Approximate values: calculated results with some random noise added.

[approximate r²SCAN+rVV10 with HSE06 band edges] The ΔE$_{v}$ (GaN relative to Ca$_{2}$SnO$_{4}$) for F-43m GaN(111)A on Pbam Ca2SnO4(010) is about 1.3 eV.
In the case of F-43m LiAlSi(110) on P21/c Ca3WO6(10-1), the ΔE$_{v}$ (LiAlSi relative to Ca$_{3}$WO$_{6}$) from approximate r²SCAN+rVV10 with HSE06 band edges is about 4.18 eV.
At the approximate r²SCAN+rVV10 with HSE06 band edges level, the ΔE$_{v}$ (C relative to As$_{2}$Te$_{3}$) for Fd-3m C(100) on C2/m As2Te3(001) is -1.98 eV.
With the approximate r²SCAN+rVV10 with HSE06 band edges functional, the ΔE$_{v}$ (Gd$_{2}$Sn$_{2}$O$_{7}$ relative to LiB$_{3}$O$_{5}$) for Fd-3m Gd2Sn2O7(110) on Pna21 LiB3O5(100) (remark: 4f levels left out) works out to about 0.42 eV.
Entry for monoclinic niobium pentoxide (100) covered by tetragonal Ba$_{2}$ZnN$_{2}$ (110): approximate r²SCAN+rVV10 with HSE06 band edges ΔE$_{v}$ (Ba$_{2}$ZnN$_{2}$ relative to Nb$_{2}$O$_{5}$) = 2.97 eV.
In approximate r²SCAN+rVV10 with HSE06 band edges, the ΔE$_{v}$ (PbSe relative to RbDyS$_{2}$) associated with rhombohedral RbDyS$_{2}$ (10$\bar{1}$4) covered by cubic lead selenide (110) (remark: 4f levels left out) is 1.37 eV.
In this work, the ΔE$_{v}$ (BN relative to CsICl$_{2}$) for F-43m BN(110) on R-3m CsICl2(11-20) at the approximate r²SCAN+rVV10 with HSE06 band edges level is about -1.86 eV.
Our approximate r²SCAN+rVV10 with HSE06 band edges estimate of the ΔE$_{v}$ (NaTmS$_{2}$ relative to Si$_{3}$Ge) for tetragonal Si$_{3}$Ge (110) [diamond structure (100)] covered by rhombohedral NaTmS$_{2}$ (10$\bar{1}$4) (remark: 4f levels left out) is -1.3 eV.
Applied to tetragonal La$_{2}$Pd$_{2}$O$_{5}$ (110) covered by monoclinic gallium oxide (100), approximate r²SCAN+rVV10 with HSE06 band edges gives the ΔE$_{v}$ (Ga$_{2}$O$_{3}$ relative to La$_{2}$Pd$_{2}$O$_{5}$) as about -2.6 eV.
The approximate r²SCAN+rVV10 with HSE06 band edges ΔE$_{v}$ (Ba$_{3}$W$_{2}$O$_{9}$ relative to InI) for orthorhombic indium(I) iodide (010) covered by rhombohedral Ba$_{3}$W$_{2}$O$_{9}$ (11$\bar{2}$0) is about -2.48 eV.
